Approximate values from a learned model for materials that may not exist.

melt-quenched amorphous S78Sb14Si8 | ML-r2SCAN+D3 (remark: a learned potential made the glass) | energy of formation (E_form): -0.16 eV per atom